Output of a DFT surrogate (not first-principles results)

When a-Ga–As–Se (12 at.% Ga, 10 at.% As and 78 at.% Se) is calculated with ML-r2SCAN+D3 (remark: a learned potential made the glass), the predicted E$_{g}$ (without band tails) is 1.38 eV.
We ran ML-r2SCAN on the (100) face of Sr$_{2}$GaPN$_{4}$ (I$\bar{4}$, #82) and found that its specific surface energy is 1.44 J m-2.
We ran ML-r2SCAN with HSE06 band edges on a selenium-on-indium antisite (Se$_{\mathrm{In}}$) in MgIn$_{2}$Se$_{4}$ (Pnma, #62) (growth conditions giving the lowest defect formation energy) (remark: further charges may be stable) and found that its E$_{form}$ (E$_{F}$ at midgap) is 1.41 eV.
When LuYAl₂O₆ (Pmn2₁) is calculated with ML-r2SCAN, the shear modulus G is 127 GPa.
When P2$_{1}$/c ZrO$_{2}$(111) contacted by Fd$\bar{3}$m MgCu$_{2}$(100) is calculated with ML-r2SCAN+rVV10 with HSE06 band edges (remark: this method failed a lab check), the Schottky barrier Φ$_{n}$ is 0.85 eV.
When the (110) face of PbCd$_{3}$Ti$_{4}$O$_{12}$ (Im$\bar{3}$, #204) is calculated with ML-r2SCAN, the specific surface energy is 1.07 J m-2.
When a-In–Ge–Se (28 at.% In, 28 at.% Ge and 44 at.% Se) is calculated with ML-r2SCAN+rVV10 (remark: a learned potential made the glass), the volumetric mass density is 5.43 g/cm³.
When R32 Ga$_{7}$Te$_{10}$(01$\bar{1}$2) grown on Ibam SiSe$_{2}$(010) is calculated with ML-r2SCAN+rVV10 (remark: this method failed a lab check), the work of separation per unit area is 0.15 J m-2.
We ran ML-r2SCAN with HSE06's shift on a-Al-Hf-Si-O-N (cation ratio Al:Hf:Si = 76:17:7, N/(N+O) = 0.05) (remark: a learned potential made the glass; this method failed a lab check) and found that its predicted Tauc band gap is 5.51 eV.
We ran ML-r2SCAN on ZnSnN2 (Pmc21) and found that its heat of formation is -0.08 eV per atom.
We ran an ML model of a learned potential on a-Si-Ti-Sc-O-N (cation ratio Si:Ti:Sc = 60:23:17, N/(N+O) = 0.34) and found that its volumetric mass density is 3.11 g/cm³.
When a-Ti–Si–Te (12 at.% Ti, 61 at.% Si and 27 at.% Te) is calculated with ML-r2SCAN+rVV10 (remark: a learned potential made the glass), the volumetric mass density is 3.82 g/cm³.
When LiHf$_{4}$Zr$_{4}$PdN$_{6}$ (R$\bar{3}$m, #166) is calculated with ML-r2SCAN, the predicted band-gap energy is 0.00 eV.
When a-Ge–Si–Te (22 at.% Ge, 9 at.% Si and 69 at.% Te) is calculated with an ML model of a learned potential, the volumetric mass density is 5.02 g/cm³.
When Sr migration by the vacancy mechanism in SrO (Fm-3m) (charge: 2, path: the easiest) is calculated with ML-r2SCAN on a learned potential's paths, the migration barrier is 1.79 eV.
We ran ML-HSE06 on LiNiMg$_{6}$O$_{8}$ (Fm$\bar{3}$m, #225) and found that its predicted band-gap energy is 1.92 eV.
When Rb$_{2}$Bi(IO$_{3}$)$_{5}$ (P$\bar{4}$m2, #115) is calculated with ML-r2SCAN, the electron band mass is 1.42 m_e.
We ran ML-r2SCAN on LiFe$_{21}$B$_{28}$Pt$_{7}$Au (C2, #5) and found that its heat of formation is -0.18 eV per atom.
When Ra$_{3}$La$_{2}$O$_{8}$ (R$\bar{3}$m, #166) is calculated with ML-HSE06 with spin-orbit coupling where it matters, over all directions, the electron band mass is 0.81 m_e.
When a-SiO$_{2}$/(Ag,Gd)O$_{x}$/a-HfO$_{2}$ (Ag:Gd = 75:25 in the interlayer) is calculated with ML-r2SCAN (remark: a learned potential made the glass; this method failed a lab check; the HfO2 is largely crystalline), the threshold voltage shift ΔV$_{th}$ is -0.887 V.
We ran ML-r2SCAN+rVV10 on CH$_{5}$IN$_{6}$ (P2$_{1}$/c, #14) and found that its effective mass (holes) is 5.5 m_e.
We ran ML-HSE06 on ScF3 (P21) and found that its predicted band-gap energy is 8.95 eV.
When Hf$_{7}$Ti$_{3}$Si$_{3}$C$_{2}$ (P4/mmm, #123) is calculated with ML-r2SCAN, the resistivity ρ at 300 K is 106 μΩ-cm.
We ran ML-r2SCAN+rVV10 with HSE06 band edges on P$\bar{4}$m2 AlGaAs$_{2}$(100) [zincblende (110)] contacted by P6$_{3}$/mmc Nb$_{4}$AlC$_{3}$(0001) (remark: this method failed a lab check) and found that its Schottky barrier Φ$_{n}$ is 0.62 eV.